Machine-learning estimates, not calculations

{"formula": "Dy(0001)/PdCu₃(100) interface", "xc": "estimated r2SCAN+rVV10", "ideal work of separation (W_sep) [J m⁻²]": 3.6}
{"formula": "CaCl₂(110)/Li₂Te(111) interface", "xc": "estimated r2SCAN+rVV10", "ideal work of separation (W_sep) [J m⁻²]": 0.3}
{"formula": "RbCaF₃(100)/K₂PdCl₄(001) interface", "xc": "estimated r2SCAN+rVV10", "ideal work of separation (W_sep) [J m⁻²]": 0.5}
{"formula": "Pd₃S(001)/MoP(101̄0) interface", "xc": "estimated r2SCAN+rVV10", "ideal work of separation (W_sep) [J m⁻²]": 2.5}